A fitted model's guesses for real and hypothetical materials (not first-principles results)

crystal & space group & case & functional & remark & result \\
\hline
Gd(NO$_3$)$_3$ & P2$_1$/c & (011) face & ML-r2SCAN meta-GGA & - & surface energy 0.22 J/m² \\
amorphous Hf$_{0.71}$Si$_{0.22}$Ti$_{0.07}$O$_2$ & - & - & ML-r²SCAN+rVV10 & a learned potential made the glass & density 7.44 g/cm³ \\